Task: estimate the ML-r2SCAN+rVV10 with HSE06 band edges result for cesium on the silicon site (Cs_{Si}) in Cs2SiSb2 (No. 72) (at the defect's most favorable μ limit) (remark: further charges may be stable).
Answer: defect formation energy E^f for a mid-gap Fermi level 2.27 eV

Q: What does ML-r2SCAN+rVV10 with HSE06 band edges give for gadolinium on the mercury site (Gd_{Hg}) in HgCd3Te4 (No. 215) (at the defect's most favorable μ limit) (remark: further charges may be stable)?
A: The defect formation energy E^f for a mid-gap Fermi level is 1.01 eV.

Task: estimate the ML-r2SCAN with HSE06 band edges result for niobium on the titanium site (Nb_{Ti}) in SrTi4O9 (No. 188) (at the defect's most favorable μ limit) (remark: further charges may be stable).
Answer: defect formation energy E^f for a mid-gap Fermi level -0.65 eV

Q: What does an ML model of the study of a defect (r2SCAN+rVV10, against HSE06's band edges) give for phosphorus in an interstitial position (P_{i}) in Mg4Te3Se (No. 215) (remark: further charges may be stable)?
A: The E_f(defect) at EF = (EV + EC)/2 for the most favorable chemical potentials is 2.67 eV.

Task: estimate the ML-r2SCAN with HSE06 band edges result for silicon on the magnesium site (Si_{Mg}) in Mg2SiTe4 (No. 62) (at the defect's most favorable μ limit) (remark: further charges may be stable).
Answer: defect formation energy E^f for a mid-gap Fermi level 1.22 eV

Task: estimate the ML-r2SCAN+rVV10 with HSE06 band edges result for chlorine on the selenium site (Cl_{Se}) in In6Se7 (No. 11) (at the defect's most favorable μ limit) (remark: further charges may be stable).
Answer: defect formation energy E^f for a mid-gap Fermi level 0.25 eV

Task: estimate the ML-r2SCAN with HSE06 band edges result for lithium on the strontium site (Li_{Sr}) in SrGaAlS4 (No. 125) (at the defect's most favorable μ limit) (remark: further charges may be stable).
Answer: defect formation energy E^f for a mid-gap Fermi level 0.59 eV

Task: estimate the ML-r2SCAN with HSE06 band edges result for tin on the gallium site (Sn_{Ga}) in Ga2SnS5 (No. 63) (at the defect's most favorable μ limit) (remark: further charges may be stable).
Answer: defect formation energy E^f for a mid-gap Fermi level 0.08 eV

Task: estimate the ML-r2SCAN+rVV10 with HSE06 band edges result for carbon on the antimony site (C_{Sb}) in HgGa4Sb4Te (No. 160) (at the defect's most favorable μ limit) (remark: further charges may be stable).
Answer: defect formation energy E^f for a mid-gap Fermi level 2.55 eV

Q: What does ML-r2SCAN with HSE06 band edges give for fluorine on the sulfur site (F_{S}) in Cu2PS3 (No. 7) (at the defect's most favorable μ limit) (remark: further charges may be stable)?
A: The defect formation energy E^f for a mid-gap Fermi level is 1.31 eV.

Task: estimate the ML-r2SCAN with HSE06 band edges result for hydrogen in an interstitial position (H_{i}) in CuNb3O8 (No. 14) (at the defect's most favorable μ limit) (remark: further charges may be stable).
Answer: defect formation energy E^f for a mid-gap Fermi level 1.06 eV

Task: estimate the ML-r2SCAN+rVV10 with HSE06 band edges result for Pm on Hg's site in MgHg3Te4 (P-43m) (in the growth that favours it most) (remark: further charges may be stable).
Answer: defect formation energy E^f for a mid-gap Fermi level 1.08 eV

Task: estimate the ML-r2SCAN+rVV10 with HSE06 band edges result for interstitial Cl in Ag2In2SSe3 (C2) (in the growth that favours it most) (remark: further charges may be stable).
Answer: defect formation energy E^f for a mid-gap Fermi level 1.73 eV

Task: estimate the ML-r2SCAN with HSE06 band edges result for a vacancy on the arsenic sublattice (V_{As}) in In7As5Te3 (No. 160) (at the defect's most favorable μ limit) (remark: further charges may be stable).
Answer: defect formation energy E^f for a mid-gap Fermi level 1.73 eV

Task: estimate the ML-r2SCAN with HSE06 band edges result for C on Sb's site in NbRuSb (F-43m) (in the growth that favours it most) (remark: further charges may be stable).
Answer: defect formation energy E^f for a mid-gap Fermi level 5.67 eV

Task: estimate the ML model of the study of a defect (r2SCAN, against HSE06's band edges) result for Al on Hf's site in Mg2HfO4 (C2/m) (remark: further charges may be stable).
Answer: E_f(defect) at EF = (EV + EC)/2 for the most favorable chemical potentials 1.16 eV

Q: What does an ML model of the study of a defect (r2SCAN, against HSE06's band edges) give for Cu on Mg's site in MgB7 (Imma) (remark: further charges may be stable)?
A: The E_f(defect) at EF = (EV + EC)/2 for the most favorable chemical potentials is 1.07 eV.

Task: estimate the ML-r2SCAN with HSE06 band edges result for arsenic on the gallium site (As_{Ga}) in GaAl2N3 (No. 9) (at the defect's most favorable μ limit) (remark: further charges may be stable).
Answer: defect formation energy E^f for a mid-gap Fermi level 3.49 eV

Q: What does ML-r2SCAN+rVV10 with HSE06 band edges give for a vacancy on the indium sublattice (V_{In}) in In4AsP3 (No. 38) (at the defect's most favorable μ limit) (remark: further charges may be stable)?
A: The defect formation energy E^f for a mid-gap Fermi level is 2.60 eV.

Task: estimate the ML model of the study of a defect (r2SCAN, against HSE06's band edges) result for hydrogen in an interstitial position (H_{i}) in ScGa3N4 (No. 8) (remark: further charges may be stable).
Answer: E_f(defect) at EF = (EV + EC)/2 for the most favorable chemical potentials 0.85 eV

Q: What does ML-r2SCAN with HSE06 band edges give for fluorine on the oxygen site (F_{O}) in YScPa2O8 (No. 123) (at the defect's most favorable μ limit) (remark: further charges may be stable)?
A: The defect formation energy E^f for a mid-gap Fermi level is -1.44 eV.

Task: estimate the ML-r2SCAN with HSE06 band edges result for La on Ca's site in CaSi2O5 (P-1) (in the growth that favours it most) (remark: further charges may be stable).
Answer: defect formation energy E^f for a mid-gap Fermi level -0.05 eV

Q: What does an ML model of the study of a defect (r2SCAN, against HSE06's band edges) give for interstitial Sr in Cd2GeAs4 (Pnma) (remark: further charges may be stable)?
A: The E_f(defect) at EF = (EV + EC)/2 for the most favorable chemical potentials is 2.81 eV.

Task: estimate the ML-r2SCAN+rVV10 with HSE06 band edges result for F on Se's site in La10Se19 (P42/n) (in the growth that favours it most) (remark: further charges may be stable).
Answer: defect formation energy E^f for a mid-gap Fermi level 1.13 eV

Task: estimate the ML-r2SCAN with HSE06 band edges result for lithium on the calcium site (Li_{Ca}) in Ca3Ga2P4 (No. 15) (at the defect's most favorable μ limit) (remark: further charges may be stable).
Answer: defect formation energy E^f for a mid-gap Fermi level 0.15 eV

Q: What does ML-r2SCAN with HSE06 band edges give for rhenium on the oxygen site (Re_{O}) in La4Zr3O12 (No. 1) (at the defect's most favorable μ limit) (remark: further charges may be stable)?
A: The defect formation energy E^f for a mid-gap Fermi level is 1.92 eV.

Task: estimate the ML model of the study of a defect (r2SCAN, against HSE06's band edges) result for iodine in an interstitial position (I_{i}) in SnP4O11 (No. 64) (remark: further charges may be stable).
Answer: E_f(defect) at EF = (EV + EC)/2 for the most favorable chemical potentials 2.41 eV

Task: estimate the ML model of the study of a defect (r2SCAN, against HSE06's band edges, with one trapped carrier's self-interaction removed) result for gallium on the tin site (Ga_{Sn}) in Mg2SnGeP4 (No. 82) (remark: further charges may be stable).
Answer: E_f(defect) at EF = (EV + EC)/2 for the most favorable chemical potentials 0.43 eV

Q: What does an ML model of the study of a defect (r2SCAN, against HSE06's band edges) give for interstitial H in PtS (P42/m) (remark: further charges may be stable)?
A: The E_f(defect) at EF = (EV + EC)/2 for the most favorable chemical potentials is 0.67 eV.

Q: What does ML-r2SCAN with HSE06 band edges give for oxygen on the nitrogen site (O_{N}) in BeZnGe2N4 (No. 121) (at the defect's most favorable μ limit) (remark: further charges may be stable)?
A: The defect formation energy E^f for a mid-gap Fermi level is 1.27 eV.

Q: What does ML-r2SCAN with HSE06 band edges give for fluorine on the sulfur site (F_{S}) in Ba2B4S13 (No. 14) (at the defect's most favorable μ limit) (remark: further charges may be stable)?
A: The defect formation energy E^f for a mid-gap Fermi level is 0.89 eV.

Task: estimate the ML-r2SCAN+rVV10 with HSE06 band edges result for thallium on the boron site (Tl_{B}) in Tl2B2S5 (No. 63) (at the defect's most favorable μ limit) (remark: further charges may be stable).
Answer: defect formation energy E^f for a mid-gap Fermi level 1.20 eV